Input parameters for Mo$_{0.31}$W$_{0.69}$S$_2$: ML-estimated band gap = 1.8 eV
Properties of Tb3Nd5O12
ML-estimated room-temperature thermal conductivity: 1.0 W/(m K)
Reminder to self: ML-estimated E_g of Sr$_5$Nb$_{0.3}$Ta$_{0.7}$N$_5$ = 1.7 electron-volts.
BaCd(MoO$_4$)$_2$ — ML-estimated static dielectric constant: 10